* hexagonal Ba₅(PO₄)₃F (barium fluoride phosphate) (P6₃/m, #176): ML-r2SCAN shear modulus of elasticity 31.1 GPa
* orthorhombic Ni1 O7 S2 (Pna2₁, #33), neutral point defect Va_O, O-rich: ML-r2SCAN defect formation enthalpy ΔHf 2.40 eV
* orthorhombic Ba1 Ge2 Sb2 (Cmcm, #63): ML-HSE06 predicted bandgap 0.00 eV
* VIr₃ on a β-Ga₂O₃(001) substrate: ML-r²SCAN with HSE06 band edges (remark: this method failed a lab check) φBn 0.59 eV
* amorphous C82Si10N5H3 at 2.664 g/cm³: ML-r²SCAN+rVV10 (remark: a learned potential made the glass) Young modulus 331 GPa
* Ag3GaSiO5 (P-1): ML-r2SCAN predicted bandgap 0.73 eV
* orthorhombic In2 Mn3 Ti1 Zr2 (Pmn2₁, #31): ML-r2SCAN predicted bandgap 0.00 eV
* amorphous HfO₂/La₃Mn interface: ML-r2SCAN (remark: a learned potential made the glass) unrelaxed work of adhesion 3.04 J m-2
* tetragonal Ag8 Au3 Pd1 (P4/mmm, #123): ML-r2SCAN shear modulus of elasticity 31.1 GPa
* amorphous HfO₂/MoAl interface: ML-r2SCAN (remark: a learned potential made the glass) unrelaxed work of adhesion 2.11 J m-2
* P(010) (Cmce)/SiO₂(110) (I4̄2d) junction: ML-r²SCAN+rVV10 with HSE06 band edges valence band step from SiO₂ to P 4.81 eV
* rhombohedral Ba2 Ga2 Sr1 Zn2 (101̄4) (R3̄m, #166): ML-r²SCAN+rVV10 γ_surf 0.60 J m-2
* monoclinic Ni3 O8 Zn2 (C2/m, #12): ML-r²SCAN+U electron effective mass 1.55 mₑ
* FeNi₃(110) (Pm3̄m)/SiGe(110) (F4̄3m) stack: ML-r²SCAN+rVV10 with HSE06 band edges (remark: this method failed a lab check) φBn 0.78 eV
* monoclinic Al1 Ga2 P3 (Cc, #9), carriers: holes: ML-HSE06 with spin-orbit coupling where it matters, averaged at 300 K, over all directions direction-averaged hole mass from HSE06 0.52 mₑ
* Sc3FePt2Si3 (P-62m): ML-r2SCAN intraband plasma frequency 2.46 eV